# Surrogate-model predictions for known or invented materials

ML-r²SCAN run on ordered CdGe0.5Si0.5N2 (No. 82), Ge and Si on each other's sites, charge: 0 finished: ΔE for site exchange of a nearby atom pair = 0.00 eV
ML-r²SCAN run on GOS (No. 164), O and S on each other's sites, charge: 0 finished: ΔE for site exchange of a nearby atom pair = 3.67 eV